Properties predicted by machine learning for known or invented materials (not simulated directly):

Formula  Symmetry  Functional  Remark  Highest-frequency Γ mode without LO–TO splitting [cm-1]
LaCu  Cmcm  ML-r2SCAN  without LO-TO splitting  139
Sc₂Se  I4/mcm  ML-r2SCAN  without LO-TO splitting  278
In₂AlO₄  Aea2  ML-r2SCAN  without LO-TO splitting  783
Rb2ZrSb2Te6  C2/m  ML-r2SCAN+rVV10  without LO-TO splitting  187
Ag₂HgGeTe₂O₂  P-1  ML-r2SCAN+rVV10  without LO-TO splitting  709
beta-LiGaO₂  -  ML-r2SCAN  without LO-TO splitting  713
Tl₂CaSiO₄  C222₁  ML-r2SCAN  without LO-TO splitting  939
GeW2TeSe4  P3  ML-r2SCAN  without LO-TO splitting  303
K₂Y₂Ni₃Rh₂O₁₁  C2/m  ML-r2SCAN+U  without LO-TO splitting  638
Li₃Y₃W₂O₁₂  Ia-3d  ML-r2SCAN  without LO-TO splitting  849
Na₂SrGeS₄  Pnma  ML-r2SCAN  without LO-TO splitting  406
CeO(SeO₄)  C2/c  ML-HSE06  without LO-TO splitting  968
Sr₂P₂Se₆  P1  ML-r2SCAN  without LO-TO splitting  488
CaTi₂NbAl₃V₂Ir₃  F-43m  ML-r2SCAN  without LO-TO splitting  389
Ba₂CaSb₂  P-3m1  ML-r2SCAN+rVV10  without LO-TO splitting  152
C₁₄H₁₆Ag₂F₆N₆O₈Mo₂  C2/m  ML-r2SCAN+rVV10  without LO-TO splitting  3510